Nd15La5S28 in R-3m was studied in ML-r2SCAN, where its bulk resistivity at room temperature equals 110 uOhm cm.